# Surrogate-model predictions for known or invented materials

With an ML model of a dielectric-dependent hybrid+SOC, we obtain for the interface of β-Al$_{0.75}$In$_{0.5}$Ga$_{0.75}$O$_{3}$ with β-AlIn$_{0.25}$Ga$_{0.75}$O$_{3}$, (001) orientation, at the in-plane lattice constant of β-AlGaO$_{3}$ (remark: this method failed a lab check) a CBM of β-AlIn$_{0.25}$Ga$_{0.75}$O$_{3}$ relative to β-Al$_{0.75}$In$_{0.5}$Ga$_{0.75}$O$_{3}$ of 0.58 eV.
With an ML model of a dielectric-dependent hybrid+SOC, we obtain for the interface of PbSnO$_{3}$ with KTaO$_{3}$, (001) orientation, at the in-plane lattice constant of PbHfO$_{3}$ (remark: this method failed a lab check) a CBM of KTaO$_{3}$ relative to PbSnO$_{3}$ of 0.10 eV.
Calculations on Sr$_{15}$BeCo$_{8}$Nb$_{8}$O$_{48}$ [P1, no. 1] with ML-r²SCAN+U yield a m$_{e}$* of 2.17 m₀.
Calculations on the (11-20) surface of CaScAsSe [R3m] with ML-r²SCAN+rVV10 yield an E$_{surf}$ of 1.07 J m⁻².
With ML-r2SCAN, we obtain for the CdS (0001)/HfSi$_{2}$ interface an interface energy of -0.77 J m⁻².
Calculations on BaTbAgS3 [P4/nmm] with ML-r²SCANh (remark: without LO-TO splitting) yield a highest-frequency Γ mode without LO–TO splitting of 300 cm⁻¹.
With ML-r²SCAN, quasi-harmonic to first order, we obtain for NpZrAs$_{2}$ [R$\bar{3}$m, no. 166] an α$_{V}$/3 at 300 K (r2SCAN) of 9.2 ppm/°C.
Calculations on PbBiHfO4Cl [P21/c] with ML-r²SCAN+rVV10 yield a valence-band hole effective mass of 1.67 m₀.